Machine-learning estimates for possibly hypothetical materials (not first-principles results).

Calculations on Ca2Ga17 (#166) with ML-DFT (r2SCAN) yield an ε_2 at 633 nm of 30. With ML-DFT (r2SCAN), we obtain for HoNiN2 (#38) a root mean square (RMS) electron velocity on the Fermi surface of 3.6 ×10⁵ m/s. With ML-DFT (r2SCAN), we obtain for Y2ZrPd9 (#123) a λ × ρ_0 of 23 ×10⁻¹⁶ Ω m². Calculations on LiAg2InCl6 (#146) with ML-r2SCAN with spin–orbit coupling yield a spin-orbit-induced spin splitting in the valence band of 14.1 meV. Calculations on Zr2Mg3 (#63) with ML-DFT (r2SCAN) yield an interband ε_2 at 1.25 eV of 37. Calculations on SrLaBr5 (#15) with ML-r2SCAN+rVV10 yield an estimated band gap with SOC of 3.4 eV. With ML-DFT (r2SCAN), we obtain for LaAg4 (#87) a C44 of 27 GPa. With ML-DFT (r2SCAN), we obtain for CoNiON (#1) a F_vib including zero-point energy at 600 K of -48 meV per atom.